Within ML-r²SCAN+rVV10 with HSE06 band edges, the cubic InP(111)B/tetragonal CdAs₂(100) interface is found to have a ΔE_v (film relative to the substrate) of -0.15 eV.
Within ML-r²SCAN+rVV10 with HSE06 band edges, the tetragonal ZnAl₂Se₄(001)/cubic CaF₂(110) interface is found to have a ΔE_v (film relative to the substrate) of 4.72 eV.
the orthorhombic SrGd₂O₄(001)/tetragonal Cu₂ZnSnS₄(100) interface, lattice match 2 was studied in ML-r²SCAN+rVV10 with HSE06 band edges (remark: 4f levels left out), where its ΔE_v (film relative to the substrate) equals -1.57 eV.
Within ML-r²SCAN+rVV10 with HSE06 band edges, Fm-3m CaO(100) on F-43m NdPdBi(110) (remark: 4f levels left out) is found to have a ΔE_v (film relative to the substrate) of -3.51 eV.